This document contains no calculations or measurements, only machine-learned estimates of what each named method would give. Some random noise has been added.

For an interface between Ru (hcp) and Ge(111) containing substitutional antimony (remark: an idealized interface), the interfacial segregation energy (energy at the preferred interface site, taking the semiconductor interior as zero) at the surrogate r²SCAN level of theory is -0.7 eV.
Method: surrogate r²SCAN; property: segregation energy; structure: zinc at a site normally held by Si at an interface site in the Ga/Si(111) stack (remark: an idealized interface); value: -1.0 eV.
The surrogate r²SCAN value of the interfacial segregation energy for the Zr5Ge3 (Mn5Si3 type)/Si(001) heterointerface hosting an interstitial boron atom (remark: an idealized interface) is -3.97 eV.
In surrogate r²SCAN, the segregation energy (minimum dopant energy over interface sites minus its energy within the semiconductor) associated with an extra oxygen atom between lattice sites sitting between the Mg film and the Si(111) surface (remark: an idealized interface) is about -1.6 eV.
For a system consisting of an interface between Ca5Si3 and Ge(001) containing substitutional gallium on the Ge site (remark: an idealized interface), the surrogate r²SCAN dopant segregation energy (positive if the dopant prefers the semiconductor interior to every interface site) is -0.8 eV.
The surrogate r²SCAN value of the interfacial segregation energy (energy at the preferred interface site, taking the semiconductor interior as zero) for the Fe_i defect sitting between the Sc film and the Ge(110) surface (remark: an idealized interface) is about -3.40 eV.
For a substitutional aluminum atom at the interface that Si(110) forms with Mo3Ga (remark: an idealized interface), the best-site segregation energy (interface minus semiconductor interior) expected from surrogate r²SCAN is -1.6 eV.
